Estimated by a model fitted to DFT

cubic K2Pt (111) on an orthorhombic SnS (100) substrate was studied in ML-estimated r2SCAN+rVV10, where its work of separation equals 0.5 J/m^2.
trigonal AgScSe2 (0001) on a cubic Ge (100) substrate was studied in ML-estimated r2SCAN+rVV10, where its work of separation equals 1.3 J/m^2.
Within ML-estimated r2SCAN+rVV10, hexagonal Hf5Ge3 (10-10) on a trigonal SnS2 (0001) substrate (remark: this method failed a lab check: work of separation) is found to have a work of separation of 3.5 J/m^2.
Within ML-estimated r2SCAN+rVV10, cubic YSb (100) on a hexagonal NbAu2 (11-20) substrate is found to have a work of separation of 2.1 J/m^2.
hexagonal Zr5Al3C (10-10) on a cubic LaPd3 (100) substrate was studied in ML-estimated r2SCAN+rVV10, where its work of separation equals 4 J/m^2.
hexagonal MoN (11-20) on a hexagonal NbB2 (11-20) substrate was studied in ML-estimated r2SCAN+rVV10, where its work of separation equals 3.5 J/m^2.
Cmc21 Si2N2O(110) on Fm-3m ScN(100) was studied in ML-estimated r2SCAN+rVV10, where its work of separation equals 1.8 J/m^2.
Within ML-estimated r2SCAN+rVV10, monoclinic TiO (20-1) on a tetragonal MoSi2 (110) substrate is found to have a work of separation of 2.7 J/m^2.
Within ML-estimated r2SCAN+rVV10, L12 VRh3 (111) on an orthorhombic Al4CO4 (110) substrate (remark: this method failed a lab check: work of separation) is found to have a work of separation of 1.3 J/m^2.
I4/mcm Hf2Si(001) on I4/mmm In(001) was studied in ML-estimated r2SCAN+rVV10, where its work of separation equals 2.7 J/m^2.
Within ML-estimated r2SCAN+rVV10, antifluorite Rh2P (110) on a trigonal SiTe2 (0001) substrate is found to have a work of separation of 1.5 J/m^2.
Pm-3m ScAl3(111) on P63/mmc Cd(0001) was studied in ML-estimated r2SCAN+rVV10, where its work of separation equals 1.6 J/m^2.
Within ML-estimated r2SCAN+rVV10, hexagonal WC (10-10) on a hexagonal Zr (0001) substrate is found to have a work of separation of 5.5 J/m^2.
Within ML-estimated r2SCAN+rVV10, B2 HoMg (100) on a tetragonal Nb5Se4 (110) substrate is found to have a work of separation of 2 J/m^2.
Within ML-estimated r2SCAN+rVV10, fcc Cu (111) on a fcc Al (100) substrate is found to have a work of separation of 3 J/m^2.
R-3m RbLaSe2(10-14) on I-42d AgGaS2(110) was studied in ML-estimated r2SCAN+rVV10, where its work of separation equals 0.5 J/m^2.
palmierite-type Ba3P2O8 (0001) on a cubic Rb2Se (111) substrate was studied in ML-estimated r2SCAN+rVV10, where its work of separation equals 0.8 J/m^2.
Within ML-estimated r2SCAN+rVV10, R-3c Zr3O(10-11) on Cmcm TaB(111) is found to have a work of separation of 3.6 J/m^2.
cubic TmAu (110) on a cubic Li2S (111) substrate was studied in ML-estimated r2SCAN+rVV10 (remark: this method failed a lab check: work of separation), where its work of separation equals 0.8 J/m^2.
Within ML-estimated r2SCAN+rVV10, tetragonal MoSi2 (001) on a rhombohedral Sb (0001) substrate is found to have a work of separation of 0.8 J/m^2.
Within ML-estimated r2SCAN+rVV10, hexagonal ZrB2 (0001) on a monoclinic Pt5Se4 (001) substrate is found to have a work of separation of 3.6 J/m^2.
Within ML-estimated r2SCAN+rVV10, cubic AuZn (100) on a fcc Pt (111) substrate is found to have a work of separation of 3.9 J/m^2.
Within ML-estimated r2SCAN+rVV10, CoAl (110) on ZrO2-terminated BaZrO3 (001) (remark: this method failed a lab check: a work of adhesion's change between two substrates) is found to have a work of separation of 1.3 J/m^2.
Y(0001) on Al2O3(100) (β-gallia structure) was studied in ML-estimated r2SCAN+rVV10 (remark: this method failed a lab check: a work of adhesion's change between two substrates), where its work of separation equals 0.9 J/m^2.